Machine-learning estimates, not calculations

| Compound | Case | Theory | Remark | Result |
|---|---|---|---|---|
| monoclinic HfO2 | nitrogen interstitial beside silicon in place of one oxygen atom | ML-HSE06 | - | binding energy (Fermi level at the host's own trapped hole's level) -2.42 eV |
| 4H-SiC | nearest-neighbor pair of beryllium substituting for silicon and arsenic at a carbon site | ML-HSE06 | shallow levels aren't counted | thermodynamic 0/-1 level above the valence band 0.72 eV |